Surrogate-model predictions

Compound & Functional & Remark & Result \\
\hline
Pm3̄m ErMg(111) on Fm3̄m NaCl(100) & ML-r2SCAN+rVV10 & this method failed a lab check: work of separation & interface separation energy 0.46 J m-2 \\
P6₃/mmc Co(0001) on Fd3̄m LuIr₂(100) & ML-r2SCAN+rVV10 & - & interface separation energy 3.62 J m-2 \\
P6/mmm YSi₂(112̄0) on P4/nmm PaAs₂(001) & ML-r2SCAN+rVV10 & - & interface separation energy 1.03 J m-2 \\
Fm3̄m Co(110) on R3̄m SrZrN₂(101̄4) & ML-r2SCAN+rVV10 & this method failed a lab check: work of separation & interface separation energy 2.44 J m-2 \\
I4/m Ba₂CaWO₆(110) on P6₃/mmc Na₃P(0001) & ML-r2SCAN+rVV10 & - & interface separation energy 1.02 J m-2 \\
P4/nmm HfSiS(001) on Pm3̄m Ni₃Si(110) & ML-r2SCAN+rVV10 & - & interface separation energy 2.26 J m-2 \\
P4/mmm TaRu(101) on R3̄m NaTmS₂(101̄4) & ML-r2SCAN+rVV10 & this method failed a lab check: work of separation & interface separation energy 1.8 J m-2 \\
P63/mmc PdTe(10-10) on Fm-3m ScS(100) & ML-r2SCAN+rVV10 & - & interface separation energy 0.88 J m-2 \\
Pnma Ir₃Si₄(100) on Fm3̄m Pb(100) & ML-r2SCAN+rVV10 & - & interface separation energy 1.71 J m-2 \\
Pnma CaZrO₃(100) on Fd3̄m MgAl₂O₄(110) & ML-r2SCAN+rVV10 & - & interface separation energy 2.77 J m-2 \\
Rh(111) on tetragonal zirconia-type ZrO₂(001) & ML-r2SCAN+rVV10 & this method failed a lab check: a work of adhesion's change between two substrates & work of interfacial separation per unit area 1.5 J m-2 \\
Pnnm CrB₄(101) on Fm3̄m Cu(110) & ML-r2SCAN+rVV10 & - & interface separation energy 3.07 J m-2 \\